Sr7V7HgBi8O38 (P-1)
functional: ML-r2SCAN meta-GGA
ΔEf: -2.35 eV per atom

orthorhombic Mg₁₄CdCaO₁₆ (Pmmm, #47)
functional: ML-HSE06 hybrid DFT
high-frequency dielectric constant: 3.12

Ta₂Si deposited on AlGaN₂(0001)
functional: ML-r2SCAN with HSE06 band edges
remark: this method failed a lab check
Schottky barrier to the conduction band: 1.04 eV

cubic AgSc₂S₄ (Fd3̄m, #227), neutral Ag-site vacancy (V_Ag), Ag-rich growth conditions
functional: ML-r2SCAN meta-GGA
formation energy E_f: 1.64 eV

a-(La₂O₃)₀.₅₆₆(SiO₂)₀.₁₉₇(PbO)₀.₁₆₄(Bi₂O₃)₀.₀₇₄
functional: ML-r2SCAN with HSE06's shift
remark: a learned potential made the glass; this method failed a lab check
estimated Tauc bandgap Eg: 3.60 eV

tetragonal PrMg₆Ni₂ (P4/mmm, #123)
functional: ML-r2SCAN meta-GGA
modulus of rigidity (G): 25.9 GPa

amorphous Te40Ti32Ag24Nb4 oxide
functional: ML-r2SCAN+rVV10
remark: a learned potential made the glass
volumetric mass density: 5.42 g/cm3

cubic Cu₆VH₁₆ (Fm3̄m, #225)
functional: ML-r2SCAN meta-GGA
free-carrier plasma frequency: 2.88 eV

CeTi2V3Ni4B7 (P3m1)
functional: ML-r2SCAN meta-GGA
ρ(300 K): 65 uOhm cm

a-Ge₉As₆Se₄₉S₃₆ (at.%)
functional: an ML model of a learned potential
volumetric mass density: 3.31 g/cm3

rhombohedral V₂(PO₄)₃ (R3̄, #148)
functional: ML-r2SCAN+U and HSE06
static dielectric constant κ: 13.8

orthorhombic PtTeSe (Pca2₁, #29), (100)-oriented surface, from the bulk band edges
functional: ML-r2SCAN meta-GGA
IP: 5.03 eV